Neural-network predictions for known or invented materials (not simulated directly):

Formula & Space group & System & Method & Remark & Result \\
\hline
TiN(001)/B-terminated VB₂(0001) stack & - & - & ML-r²SCAN+rVV10 & this method failed a lab check & ideal work of separation 2.4 J/m^2 \\
Cs3La2V3O12 & Cc & temperature: 300 & ML-r²SCAN & - & isotopically pure average lattice thermal conductivity at 300 K (r2SCAN, BTE) 0.7 W m⁻¹ K⁻¹ \\
a-Ga₇Ge₂₆Te₆₇ & - & - & ML-r²SCAN+rVV10 & a learned potential made the glass & Young's modulus (Y) 23 GPa \\
Ga₁₆NbTe₁₉ & R-3m & - & ML-r²SCAN+D4 & - & shear modulus G 15 GPa \\
Mg₂SrS₃ & Immm & (010)-oriented surface & ML-r²SCAN & - & valence band maximum below the vacuum level 5.2 eV \\
PdCd₁₅Zn₁₆O₁₆Se₁₆ & P1 & - & ML-HSE06 & - & predicted electronic band gap 0.9 eV \\
Ti(11-20)–1L MoSe₂ interface & - & - & ML-r²SCAN+rVV10 with HSE06 band edges & this method failed a lab check & electron injection barrier 1.0 eV \\
orthorhombic CuSbS₂(001)/rhombohedral MgPdF₆(01-12) heterostructure & - & - & ML-r²SCAN+rVV10 with HSE06 band edges & - & barrier height for holes going from CuSbS₂ to MgPdF₆ 3.0 eV \\
SrCuY₂As₂O₂ & P-4m2 & - & ML-r²SCAN & - & bulk modulus B_0 75 GPa \\
α-Pt₂Si(100) contact to rhombohedral BiFeO₃(11-20) & - & - & ML-r²SCAN+rVV10 with HSE06 band edges & this method failed a lab check & electron injection barrier 1.3 eV \\
junction between AlP and Cd₀.₈₇₅Mg₀.₁₂₅S, coherently strained to (001)-oriented CdS & - & - & ML-HSE06 + spin-orbit coupling & this method failed a lab check & barrier height for holes going from AlP to Cd₀.₈₇₅Mg₀.₁₂₅S 0.9 eV \\
ordered RaTe₀.₈S₀.₂ & Immm & - & ML-r²SCAN+rVV10 & without LO-TO splitting & highest phonon wavenumber at q = 0 (without LO–TO splitting) 151 cm⁻¹ \\
a-In₅₆Zr₂₁La₁₆Se₇ & - & - & ML-r²SCAN+rVV10 & a learned potential made the glass & ρ 6.8 g cm⁻³ \\
a-(Ta₂O₅)₀.₄₇₁(HfO₂)₀.₃₉₇(ZrO₂)₀.₁₃₂ & - & - & ML-r²SCAN with HSE06's shift & a learned potential made the glass; this method failed a lab check & predicted Tauc gap 4.8 eV \\
a-HfSiO₄ covered by crystalline Ta₃ZrN₄ & - & - & ML-r²SCAN & a learned potential made the glass & unrelaxed W_sep 0.7 J/m^2 \\
AuAg₅ & P4/mmm & - & ML-r²SCAN & - & formation energy 0.0 eV per atom \\